Estimates, from a fitted model

ML-estimated room-temperature resistivity [microhm-centimetres]:
PdRhF2 (space group R-3m, No. 166) = 14.3
GdNiAu3 (space group I4mm, No. 107) = 32.9
Ca2Si5Au6 = 29.7
LiCr2O4 = 263
Y2Ti5Fe4Si4Ge4 = 135
BaSi3 (space group P63/mmc, No. 194) = 103
LiPtSi = 34.8
LuGePd2 = 87
Pd3Rh20Al6 = 33.5
Ni15Si4 (space group I-43d) = 49.4
Li0.57Mg0.43 = 11.6
RbOs2Se2 = 184
TiPN = 91
Ca3CdC = 88
ZrNbN (space group P4/nmm) = 35.1
Cu9Pt4 = 4.53